ML-r2SCAN gives monoclinic Ag2SrO2 (No. 15) (calculated at 300 K) a k_L (no isotope scattering) of 2.40 W/(m·K).